{"compound": "non-crystalline titanium niobium oxide (Nb/(Ti+Nb) = 0.16)", "method": "ML-r²SCAN+rVV10", "remark": "a learned potential made the glass", "formation energy per atom [eV/atom]": -3.21}